Rough figures, taken from calculations and perturbed at random.

As for the fluorine–hafnium complex (F$_{\mathrm{O}}$–Hf$_{\mathrm{Y}}$) in bixbyite yttrium oxide, the binding energy of the complex for (F$_{\mathrm{O}}$–Hf$_{\mathrm{Y}}$)$^{-}$ formed from F$_{\mathrm{O}}^{-}$ + Hf$_{\mathrm{Y}}^{0}$ (positive = bound) with approximate HSE06 comes out at 0.26 eV.
As for the phosphorus–sulfur complex (P$_{\mathrm{N}}$–S$_{\mathrm{N}}$) in GaN (gallium nitride), the binding energy of the complex for Fermi level at the valence band maximum (positive = bound) with approximate HSE06 comes out at about -0.31 eV.
Checked the approximate PBE0 binding energy of the complex for (Ga$_{\mathrm{Zr}}$–Ge$_{\mathrm{Zr}}$)$^{+}$ formed from Ga$_{\mathrm{Zr}}^{0}$ + Ge$_{\mathrm{Zr}}^{+}$ (positive = bound) for the gallium–germanium complex (Ga$_{\mathrm{Zr}}$–Ge$_{\mathrm{Zr}}$) in monoclinic zirconia (remark: the host may rearrange around Ga_Zr–Ge_Zr(+1)) and got about 1.1 eV.
For the binding energy of the complex for (Se$_{\mathrm{Si}}$–H$_{\mathrm{i}}$)$^{+}$ formed from Se$_{\mathrm{Si}}^{0}$ + H$_{\mathrm{i}}^{+}$ (positive = bound) for the selenium–hydrogen complex (Se$_{\mathrm{Si}}$–H$_{\mathrm{i}}$) in Si (silicon), the approximate HSE06 value is about 2.00 eV.
